Estimated by a model fitted to DFT

With ML-predicted HSE06 hybrid DFT, we obtain for the vacancy–F complex (v_{Si}–Fᵢ) in low quartz (SiO₂) an E_bind (positive if bound) for v_{Si} (q = 0) + Fᵢ (q = -1) ⇌ (v_{Si}-Fᵢ) (q = -1) of 1.7 eV. Calculations on Lu on Ga's site next to a vacancy of Ga in β-Ga2O3 in C2/m with estimated HSE06 hybrid DFT yield an E_bind (positive if bound) for Fermi level at the conduction band minimum of 0.38 eV. Calculations on the Mg–vacancy complex (Mg_{Ga}–v_{Ga}) in hexagonal GaN with estimated HSE06 hybrid DFT yield an E_bind (positive if bound) for Fermi level in the middle of the gap of -0.15 eV. Calculations on the Ta–Mn complex (Ta_{Hf}–Mnᵢ) in HfZrO₄ in Pc (ordered alloy) with ML-estimated HSE06 hybrid DFT yield an E_bind (positive if bound) for Ta_{Hf} (q = +1) + Mnᵢ (q = +1) ⇌ (Ta_{Hf}-Mnᵢ) (q = +2) of 0.22 eV.